Estimates, from a fitted model

Short answer: ML-estimated lattice thermal conductivity of EuGa4Ir is 3.21 W/(m K). Short answer: ML-estimated lattice thermal conductivity of Ta0.243CoSbMo0.567 is 4.07 W/(m K).